BeS (R3m), at 300 K
functional: ML-DFT-r2SCAN
lattice thermal conductivity at a grain size of 100 nm: 42.8 W/(m·K)

FeSnF6 (R-3), at 300 K
functional: ML-r2SCAN+U
lattice thermal conductivity at a grain size of 100 nm: 3.52 W/(m·K)

BiTeO4 (C2), at 300 K
functional: ML-DFT-r2SCAN
lattice thermal conductivity at a grain size of 100 nm: 1.10 W/(m·K)

Re2MnBa4Te6O6 (P-1, No. 2), temperature: 300 K
functional: ML-r2SCAN+U
lattice thermal conductivity at a grain size of 100 nm: 1.05 W/(m·K)